A fitted model's guesses for real and hypothetical materials (not simulated directly).

- LiBSeS in I2_12_12_1, at T = 300 K: ML-DFT (r2SCAN) lattice heat diffusivity 4.7 mm²/s
- garnet-type Ca3In2Ge3O12: ML-hybrid DFT (HSE06) n 1.83
- AlVO4 in I-4, N(O): ML-hybrid DFT (HSE06) (remark: further charges may be stable) (-1/0) level's depth below the conduction band minimum 2.11 eV
- Ni5AuAl4 in P4/mmm: ML-r2SCAN+rVV10 wavelength of the dip in R(λ) 446 nm
- Y3SiTe2 in C2/c: ML-r2SCAN+rVV10 absorption cross section per particle volume (C_abs/V) for a small sphere immersed in water, 700 to 1350 nm 8.58 μm²/μm³
- TbHg (111) covered by Pt (111): ML-r2SCAN+rVV10 minimum interfacial distance 2.69 angstrom
- Ag3AsSe4 in Pmn21, C on As's site: ML-hybrid DFT (HSE06) (remark: further charges may be stable) (-1/0) level's depth below the conduction band minimum 0.73 eV
- AgIn8Ga2 in Immm: ML-DFT (r2SCAN) width of the hyperbolic frequency range 0.000 eV
- Sc2Zr2O7 in Fd-3m: ML-DFT (r2SCAN) band gap Eg neglecting spin-orbit coupling (r2SCAN) 3.21 eV
- AlZnGa2O in C2/c: ML-DFT (r2SCAN) C11 126 GPa
- SnSrS2 in R3m: ML-r2SCAN+rVV10 and r2SCAN longitudinal d_max 41.0 pC/N
- LaNpO2Cl2 in P4mm: ML-hybrid DFT (HSE06) estimated minimum direct band gap 2.92 eV
- NaLi2V3Ag6O12 in I-42m: ML-r2SCAN+rVV10 mean atomic volume 13.2 Å³/atom
- Mn3Os2O9 in C2/c: ML-r2SCAN+U F_vib(600 K) -41 meV per atom
- Sn3C3N8 in F222: ML-DFT (r2SCAN) largest shear piezoelectric strain coefficient 9.1 pC/N
- TbPd3Au in Pmmm: ML-DFT (r2SCAN) interband contribution to ε2 at 1.5 eV 24.3